Machine-learning estimates, not calculations

## β-Ga2O3, first-neighbour pair formed by the Ca-on-Ga substitution and Mo at a site normally held by Ga
estimated HSE06 results
reaction energy gain for Ca_Ga(-1) + Mo_Ga(+1) → Ca_Ga–Mo_Ga(0): 0.53 eV

## monoclinic HfO2, complex of As in place of one O atom and Be in place of one Hf atom
ML-predicted HSE06 results
energy gain upon As_O(+3) + Be_Hf(-2) → As_O–Be_Hf(+1): 4.36 eV

## ZnTe (F-43m), Hf migration by the interstitial mechanism, zinc-blende, charge +4
ML-predicted HSE06 results
migration barrier: 1.81 eV

## bulk 2H-WSe2, lutetium replacing a tungsten atom beside substitutional carbon on the selenium sublattice
ML-estimated HSE06 results
remark: shallow levels aren't counted
transition level above valence band (-2/-3): 1.44 eV

## α-Al2O3, In substituting for Al next to a Zr_Al substitution
ML-estimated HSE06 results
remark: shallow levels aren't counted
E_C − ε(0/-1): 1.57 eV

## zincite (ZnO), C_i defect and an extra C atom between lattice sites on neighbouring sites
ML-predicted HSE06 results
remark: shallow levels aren't counted
energy of the +1/0 transition above the valence band top: 1.69 eV

## diamond-cubic Ge, complex of lithium replacing a germanium atom and a lithium interstitial
ML-estimated HSE06 results
fixed-charge binding energy for Li_Ge(-1) + Li_i(+1) → Li_Ge–Li_i(0): 0.83 eV

## zinc-blende InP, Cl_i defect and a single S atom replacing P on neighbouring sites
ML-estimated HSE06 results
binding energy (attraction positive) for S_P(+1) + Cl_i(+1) → S_P–Cl_i(+2): -0.22 eV

## 2H-AlN, nearest-neighbour pair of interstitial N and a single Al vacancy
ML-estimated HSE06 results
remark: shallow levels aren't counted
transition level for +1/0 relative to the VBM: 1.67 eV

## 4H-SiC, complex of a Cl atom occupying a C site and In on the Si site
surrogate HSE06 results
remark: shallow levels aren't counted
distance of the 0/-1 level below the conduction band: 0.24 eV

## hafnon (HfSiO4), substitutional Nb on the Si site adjacent to Y on the Si sublattice
ML-HSE06 results
remark: shallow levels aren't counted
(-1/-2) level measured from the valence band maximum: 5.84 eV

## wurtzite GaN, nearest-neighbour configuration of Ta on the Ga sublattice and Ta on the Ga sublattice
ML-HSE06 results
binding energy (positive if they attract) (Ta_Ga(0) + Ta_Ga(+1) → Ta_Ga–Ta_Ga(+1)): 0.88 eV

## HfZrO4 (Pc), Y_Hf substitution beside substitutional lutetium on the zirconium sublattice, an ordered alloy
ML-HSE06 results
remark: shallow levels aren't counted
transition level for +1/0 relative to the VBM: 0.52 eV

## In0.5Ga0.5As, with In and Ga in alternate (001) planes (the real alloy is mostly random), substitutional W on the In sublattice next to a N interstitial
ML-predicted HSE06 results
remark: shallow levels aren't counted
+1/0 thermodynamic level (from VBM): 0.53 eV

## rutile SnO2 (P42/mnm), substitutional Se on the O site with one Zn atom in place of a host Sn atom as its nearest neighbour
estimated HSE06 results
remark: shallow levels aren't counted
charge transition level (0/-1) below the conduction band minimum: 0.78 eV

## BN (F-43m), mobile interstitial Au in the +1 charge state, zinc-blende
ML-HSE06 results
migration barrier: 1.68 eV